These calculated values have been blurred a little, so none is exact

When F on O's site next to La on Hf's site in HfO2 (space group Pca21) is calculated with approximate HSE06, the (+/0) level relative to the valence band maximum is 0.97 eV.